Ba3LaRhO6 (R-3c) by ML-DFT (r2SCAN) -> phonon free energy at 50 K 46.5 meV/atom
tetragonal Ca1 O2 Zn1 (I4/mmm, #139) by ML-DFT (r2SCAN) -> phonon free energy at 50 K 53.0 meV/atom
monoclinic Cr1 Ge9 W2 (C2, #5) by ML-DFT (r2SCAN) -> phonon free energy at 50 K 33.2 meV/atom
Ag2BaO2 (C2/c) by ML-DFT (r2SCAN) -> phonon free energy at 50 K 35.8 meV/atom
monoclinic La1 Ru1 Si2 (P2<sub>1</sub>/m, #11) by ML-DFT (r2SCAN) -> phonon free energy at 50 K 40.5 meV/atom
KBPO4F (Cc) by ML-DFT (r2SCAN) -> phonon free energy at 50 K 98.4 meV/atom
CuAlCr4Se8 (F-43m) by ML-DFT (r2SCAN) -> phonon free energy at 50 K 34.4 meV/atom
orthorhombic Ir2 Lu1 S2 Sb1 (Pmc2<sub>1</sub>, #26) by ML-DFT (r2SCAN) -> phonon free energy at 50 K 33.6 meV/atom
monoclinic Co2 Fe1 Si4 (C2/m, #12) by ML-DFT (r2SCAN) -> phonon free energy at 50 K 54.3 meV/atom
rhombohedral As2 K1 Mo1 O16 Sc1 Zr3 (R3, #146) by ML-DFT (r2SCAN) -> phonon free energy at 50 K 70.9 meV/atom
Sr6NiPt9O (R-3m) by ML-DFT (r2SCAN) -> phonon free energy at 50 K 21.9 meV/atom
orthorhombic Ca1 Li1 Sb2 Sr1 Tl1 (P2<sub>1</sub>2<sub>1</sub>2<sub>1</sub>, #19) by ML-DFT (r2SCAN) -> phonon free energy at 50 K 21.9 meV/atom
trigonal Nb1 O20 Sb12 (P321, #150) by ML-DFT (r2SCAN) -> phonon free energy at 50 K 54.3 meV/atom
monoclinic As2 Ba2 Cu2 O13 Te2 (C2/c, #15) by ML-DFT (r2SCAN) -> phonon free energy at 50 K 62.9 meV/atom
rhombohedral Ga1 H6 O12 P3 (R3c, #161) by ML-DFT (r2SCAN) -> phonon free energy at 50 K 154.9 meV/atom
Cd3V2O8 (Cmce) by ML-DFT (r2SCAN) -> phonon free energy at 50 K 64.5 meV/atom
Sr6ZrAl3CdB3O18 (I4mm) by ML-DFT (r2SCAN) -> phonon free energy at 50 K 77.1 meV/atom
ZrRu3C (Pm-3m) by ML-DFT (r2SCAN) -> phonon free energy at 50 K 47.6 meV/atom
LuRhSbO6 (P312) by ML-DFT (r2SCAN) -> phonon free energy at 50 K 68.7 meV/atom
monoclinic B5 F3 O7 Zn1 (P2<sub>1</sub>, #4) by ML-DFT (r2SCAN) -> phonon free energy at 50 K 116.8 meV/atom
cubic Rh1 S1 Sc1 (F-43m, #216) by ML-r²SCAN+rVV10 -> phonon free energy at 50 K 38.5 meV/atom
Ti2ZrSe4Sb4 (I-42m) by ML-DFT (r2SCAN) -> phonon free energy at 50 K 26.4 meV/atom
monoclinic Li2 Mn1 P2 S6 (C2/c, #15) by ML-r²SCAN+rVV10 -> phonon free energy at 50 K 48.7 meV/atom
monoclinic P5 Sc1 (P2<sub>1</sub>/m, #11) by ML-DFT (r2SCAN) -> phonon free energy at 50 K 53.4 meV/atom